Estimates for ideal, clean interfaces

Formula, Functional, Remark, Work of separation W_sep [J/m2]
TlAgTe(001) [Pnma]/SrCaGe(100) [Pnma] junction, estimated r²SCAN+rVV10, -, 1.3
Pd₂Si(10−11)–V(110) interface, estimated r²SCAN+rVV10, "this method has passed no lab check, and failed one on pairs that react", 3.94